Formula	Space group	Functional	Formation energy per atom including spin-orbit coupling [eV per atom]
Bi3 Ga1 Sb6 Sn1 Zn1	#6	ML-r2SCAN+rVV10	0.0
Co1 La1 Pd1	#107	ML-DFT (r2SCAN)	-0.3
Co1 Fe1 Ga1 Nb1	#216	ML-DFT (r2SCAN)	-0.2
Cr2 Mg2 Te20 Y13	#164	ML-r2SCAN+rVV10	-1.4
Ag2 Cl9 Hg2 Li1 Pb1	#160	ML-r2SCAN+rVV10	-1.0
Ca3 Ge1 Se4	#139	ML-r2SCAN+rVV10	-1.8
Co1 Ni8 Rh2 Sn1 Sr1	#12	ML-DFT (r2SCAN)	-0.1
Nb2 Se5 Zn2	#29	ML-r2SCAN+rVV10	-0.9
Ga3 Ge4 Ir3	#229	ML-DFT (r2SCAN)	-0.3
Ac1 La2 Np1 O8	#176	ML-DFT (r2SCAN)	-3.5
C3 Rh1 Si4 Sn2	#115	ML-DFT (r2SCAN)	-0.1
In1 Pt1 Sr1	#189	ML-DFT (r2SCAN)	-0.8